A fitted model's guesses for known or invented materials (not first-principles results):

Compound  Space group  Case  Functional  Remark  Result
SnRbCsSe₂S  C2/m, monoclinic  -  ML-r²SCAN+rVV10  -  predicted energy band gap 2.32 eV
Mg₃La gate electrode on Al₂O₃  -  -  ML-r2SCAN  a learned potential made the glass; this method failed a lab check  effective workfunction Φ_eff 3.38 eV
GeSe monolayer in contact with Ta(110)  -  -  ML-r²SCAN+rVV10  -  work of adhesion W_adh for rigid separation 4.73 J m⁻²
non-crystalline Fe₀.₆₃B₀.₂Nb₀.₀₉Ge₀.₀₈  -  -  ML-r2SCAN  a learned potential made the glass  ΔEf 0.00 eV/atom
amorphous Ga27Mg22Se51  -  -  ML-r²SCAN+rVV10  a learned potential made the glass  ΔEf -0.89 eV/atom
glassy NH (atomic ratio N:H = 87:13, 2.292 g/cc)  -  -  ML-r²SCAN+rVV10  a learned potential made the glass  ΔEf 0.05 eV/atom
NiZn₇Al₃Ca  Amm2, orthorhombic  -  ML-r2SCAN  -  plasma frequency 4.58 eV
MnNiTl₂O₆  Ibca, orthorhombic  -  ML-r²SCAN+U  -  formation energy per atom -1.20 eV/atom
Mg2Ga4ZrSiN8  Pm  -  ML-r2SCAN  -  formation energy per atom -1.00 eV/atom
GdCu3Mn4O12  Im-3  -  ML-HSE06  -  predicted energy band gap 0.00 eV
Sm₀.₈Hf₀.₂O₁.₃₇N₀.₁₅–Si interface  -  -  ML-r²SCAN with hybrid band edges  a learned potential made the glass; this method failed a lab check; 4f levels left out  CBO (insulator minus the semiconductor) 1.49 eV
Rh₂Si₉Y  P4/mmm, tetragonal  -  ML-r2SCAN  -  predicted energy band gap 0.00 eV
Ca2Al2Hf2O9  Pbcn  Li on Ca's site  ML-HSE06  further charges may be stable  acceptor level (-1/0) above Ev 0.88 eV
In0.375Ga0.625As/In0.875Ga0.125As on InP(110)  -  -  ML-HSE06 + spin-orbit coupling  this method failed a lab check  electron barrier from the first layer into the second layer -0.05 eV
phosphorene monolayer in contact with ZrSiSe  -  -  ML-r²SCAN+rVV10 with HSE06 band edges  this method failed a lab check  barrier height ΦBn 0.95 eV
BeGeAsP  I212121  -  ML-DD-RSH-CAM with spin-orbit coupling  -  predicted energy band gap 1.30 eV
MgBa₂H₆  P-3m1, trigonal  -  ML-r2SCAN  -  mh 0.90 m₀
glassy Ta₀.₅Mg₀.₃₈K₀.₀₇Zn₀.₀₅O₁.₇₂  -  -  ML-r²SCAN+rVV10  a learned potential made the glass  mass per unit volume 6.41 g/cm³
RbO(013)/Bi₁₂SiO₂₀(100) interface, lattice match 2  -  -  ML-r²SCAN+rVV10  this method failed a lab check  work of separation per unit area 0.59 J m⁻²
CdN₂H₆F₂  C2, monoclinic  hydrogen vacancy (V(H))  ML-r²SCAN with HSE06 band edges  further charges may be stable  donor level (0/+1) above Ev 2.24 eV
ordered TlTe₀.₅S₀.₅  Fmmm, orthorhombic  -  ML-r2SCAN  -  bulk modulus K 24.5 GPa
YAg(100)/Ba₂HfS₄(001) interface  -  -  ML-r²SCAN+rVV10  this method failed a lab check  work of separation per unit area 1.26 J m⁻²
amorphous Ti58Sb26Si16 oxide  -  -  ML-r²SCAN+rVV10  a learned potential made the glass  ΔEf -2.76 eV/atom
Zn₅Se₄O  R3m, rhombohedral  neutral zinc vacancy (V(Zn)), Zn-rich limit  ML-r2SCAN  -  E_form 3.05 eV
C in Ni at 450 K  -  -  ML-r2SCAN  -  GB segregation free energy -0.82 eV
Al₃Co₃La  P4/nmm, tetragonal  -  ML-r2SCAN  -  bulk modulus K 86 GPa
GaBe₂AgSe₄  I-42m, tetragonal  -  ML-HSE06+D3  -  formation energy per atom -0.67 eV/atom
NaSi2P3  Cc  -  ML-r²SCAN+rVV10  -  mh 0.79 m₀
La2Mg2Zn7Cu4Pt2  C2/m  -  ML-r2SCAN  -  plasma frequency 4.22 eV
crystalline Al₃TaC₄ gate electrode on HfO₂, with 2 O/nm² at the interface  -  -  ML-r2SCAN  a learned potential made the glass; this method failed a lab check  effective workfunction Φ_eff 3.63 eV
AgTlPuF₆  R-3, rhombohedral  -  ML-r²SCAN+U  -  predicted energy band gap 1.34 eV
ZnAs₂  P4₃2₁2, tetragonal  substitutional selenium on the arsenic site (Se(As))  ML-DD-RSH-CAM  further charges may be stable  donor level (0/+1) above Ev 1.33 eV